Estimates, from a fitted model

For each compound: ML-estimated band gap [electronvolts]; ML-estimated volume per atom [Å³]
O0.2Si0.8: 1.1, 17.94
Fd-3m Mn1.1In1.9O4: 2.5, 12.88
Rb2TeCl5.8Br0.2: 2.5, 30.1
P-6m2 Mo0.69W0.31S1.47Se0.53: 1.9, 18.41
Dy12HgN6O10: 2.5, 15.14
Ag5P(Se2Br)2: 2.1, 24.2
Gd(InSe2)3: 1.1, 26.1
CsS5SiTa: 2.0, 25.9